Ge$_{32}$Sb$_{24}$Si$_{11}$Se$_{33}$ glass by ML-r2SCAN+D3 (remark: a learned potential made the glass) -> predicted electronic gap not counting tail states 1.21 eV
cubic nickel chromite, (111) surface, from the bulk band edges by ML-r2SCAN+U -> valence band maximum below the vacuum level 4.46 eV
TaAl2TlAg2Te3S5 (P-1) by ML-HSEsol -> ε$_∞$ 6.63
AlIr$_2$Sm$_2$ (C2/c), (11-1) surface by ML-RPBE -> hydrogen adsorption energy calculated with the RPBE functional -0.63 eV
Au$_5$MgCa (I-4m2) by ML-r2SCAN -> predicted band gap 0.00 eV
strontium orthogermanate (Sr$_2$GeO$_4$) (Pna2$_1$), at 300 kelvin by ML-r2SCAN -> isotopically pure κ$_{ph}$ 1.42 W/mK
GaTa on amorphous Al2O3 by ML-r2SCAN (remark: a learned potential made the glass; this method failed a lab check) -> EWF 4.14 eV
OsYRa$_2$O$_6$ (Fm-3m), neutral V$_\text{O}$ center, under oxygen-rich conditions by ML-r2SCAN -> energy of formation 5.19 eV
SnIn$_2$Te$_4$ (P-42m) by ML-r2SCAN and r2SCAN+rVV10 -> ε$_∞$ 10.7
Sb$_{15}$Hf$_9$Ag$_3$Se$_{73}$ glass by ML-r2SCAN+rVV10 (remark: a learned potential made the glass) -> density (d) 5.38 g/cm3
SnNbMg$_2$Gd$_2$O$_9$ (P2/m) by ML-r2SCAN -> isotopically pure average lattice thermal conductivity at room temperature (r2SCAN, BTE) 3.6 W/mK
HfScO$_2$ (P-3m1), neutral V$_\text{O}$ center, under oxygen-rich conditions by ML-r2SCAN -> energy of formation 6.12 eV
Na$_2$MgSe$_2$O$_8$ (R-3m) by ML-r2SCAN -> bulk elastic modulus 53 GPa
cubic CaSe(100)/monoclinic As$_2$Te$_3$(001) interface by ML-r2SCAN+rVV10 (remark: this method failed a lab check) -> work of separation per unit area 0.35 J m-2
In$_{0.125}$Ga$_{0.875}$As$_{0.6875}$P$_{0.3125}$/In$_{0.125}$Ga$_{0.875}$As interface, coherently strained to (001)-oriented In$_{0.25}$Al$_{0.75}$As by ML-HSE06 + spin-orbit coupling (remark: this method failed a lab check) -> valence band discontinuity ΔE$_v$ (positive if higher in In$_{0.125}$Ga$_{0.875}$As$_{0.6875}$P$_{0.3125}$) -0.06 eV
Ag$_3$GaI$_2$Cl$_4$ (Cmc2$_1$), (110) surface by ML-r2SCAN+rVV10 -> E$_{surf}$ 0.19 J m-2